Estimated by a model fitted to DFT

ML-predicted HSE run on tetragonal SnO, Fe-vacancy pair (Fe_i–V_Sn) finished: association energy (energy cost of separating the pair) for V_Sn (q = -2) + Fe_i (q = +2) ⇌ (V_Sn–Fe_i) (q = 0) = 2.49 eV
estimated HSE run on Si, Ni-S pair (Ni_i–S_Si) finished: association energy (energy cost of separating the pair) for neutral pair from neutral constituents = 0.43 eV
surrogate HSE run on h-BN, Cu-C pair (Cu_i–C_B) finished: association energy (energy cost of separating the pair) for C_B (q = 0) + Cu_i (q = 0) ⇌ (C_B–Cu_i) (q = 0) = 2.01 eV
estimated HSE run on 2H-MoS2, Li-vacancy pair (Li_i–V_S) finished: association energy (energy cost of separating the pair) for V_S (q = -1) + Li_i (q = +1) ⇌ (V_S–Li_i) (q = 0) = 0.75 eV
surrogate HSE run on anatase (TiO2), Mg-C pair (MgTi–CO) finished: association energy (energy cost of separating the pair) for neutral pair from neutral constituents = 4.9 eV
surrogate HSE run on cubic diamond (C), Te-N pair (TeC–NC) finished: association energy (energy cost of separating the pair) for N_C (q = +1) + Te_C (q = +2) ⇌ (N_C–Te_C) (q = +3) = -1.69 eV
ML-HSE run on α-Al2O3, Ti-K pair (TiAl–KAl) finished: association energy (energy cost of separating the pair) for K_Al (q = 0) + Ti_Al (q = +1) ⇌ (K_Al–Ti_Al) (q = +1) = 0.73 eV
estimated HSE run on β-Ga2O3, Ga-Ga pair (Ga_i–Ga_i) finished: association energy (energy cost of separating the pair) for Ga_i (q = +3) + Ga_i (q = +3) ⇌ (Ga_i–Ga_i) (q = +6) = -2.08 eV
estimated HSE run on InP, C-B pair (C_i–B_In) finished: association energy (energy cost of separating the pair) for neutral pair from neutral constituents = 1.03 eV
ML-HSE run on wurtzite ZnO (space group P63mc), interstitial Cu next to interstitial Zn finished: association energy (energy cost of separating the pair) for neutral pair from neutral constituents = -0.19 eV
ML-HSE run on HfSiO4 (space group I41/amd), I on O's site next to Zr on Hf's site finished: association energy (energy cost of separating the pair) for I_O (q = +1) + Zr_Hf (q = 0) ⇌ (I_O–Zr_Hf) (q = +1) = 0.21 eV
surrogate HSE run on hexagonal La2O3 (space group P-3m1), Zr-Zn pair (ZrLa–ZnLa) finished: association energy (energy cost of separating the pair) for Zn_La (q = -3) + Zr_La (q = 0) ⇌ (Zn_La–Zr_La) (q = -3) = 0.47 eV
ML-predicted HSE run on HfZrO4 (space group Pc), Be on Hf's site next to C on Zr's site, an ordered alloy finished: association energy (energy cost of separating the pair) for Be_Hf (q = -2) + C_Zr (q = -4) ⇌ (Be_Hf–C_Zr) (q = -6) = -0.47 eV
ML-predicted HSE run on monoclinic ZrO2 (space group P21/c), Nb on Zr's site next to interstitial vanadium (V, which isn't a vacancy) finished: association energy (energy cost of separating the pair) for neutral pair from neutral constituents = 0.59 eV
ML-HSE run on 4H-SiC (space group P63mc), Br on C's site next to C on Si's site finished: association energy (energy cost of separating the pair) for neutral pair from neutral constituents = 2.3 eV
surrogate HSE run on GaN, Be-F pair (Be_i–F_N) finished: association energy (energy cost of separating the pair) for F_N (q = 0) + Be_i (q = +2) ⇌ (F_N–Be_i) (q = +2) = 0.7 eV
ML-HSE run on zinc-blende SiGe (space group F-43m), Cr-S pair (Cr_i–S_Si), ordered arrangement of the alloy atoms finished: association energy (energy cost of separating the pair) for S_Si (q = 0) + Cr_i (q = 0) ⇌ (S_Si–Cr_i) (q = 0) = 1.01 eV
ML-HSE run on cuprite (Cu2O), In-C pair (InCu–CCu) finished: association energy (energy cost of separating the pair) for C_Cu (q = +1) + In_Cu (q = 0) ⇌ (C_Cu–In_Cu) (q = +1) = 0.5 eV
ML-estimated HSE run on GaP, F-vacancy pair (F_i–V_P) finished: association energy (energy cost of separating the pair) for neutral pair from neutral constituents = 2.86 eV
ML-predicted HSE run on o-HfO2 (space group Pca2_1), Mg-Cu pair (MgHf–CuHf) finished: association energy (energy cost of separating the pair) for Cu_Hf (q = -2) + Mg_Hf (q = -2) ⇌ (Cu_Hf–Mg_Hf) (q = -4) = -0.24 eV
estimated HSE run on InGaZnO4 (space group P2/m), Mn-Mn pair (MnIn–MnIn), ordered arrangement of the alloy atoms finished: association energy (energy cost of separating the pair) for Mn_In (q = 0) + Mn_In (q = 0) ⇌ (Mn_In–Mn_In) (q = 0) = 0.12 eV
ML-predicted HSE run on tungstenite (WS2) (space group P6_3/mmc), P-La pair (PS–LaW) finished: association energy (energy cost of separating the pair) for La_W (q = -1) + P_S (q = -1) ⇌ (La_W–P_S) (q = -2) = -0.56 eV
estimated HSE run on GaSb, Lu-F pair (LuGa–FSb) finished: association energy (energy cost of separating the pair) for EF at the VBM = 0.81 eV
ML-predicted HSE run on diamond-cubic Ge (space group Fd-3m), Se on Ge's site next to interstitial F finished: association energy (energy cost of separating the pair) for Se_Ge (q = +2) + F_i (q = -1) ⇌ (Se_Ge–F_i) (q = +1) = 0.86 eV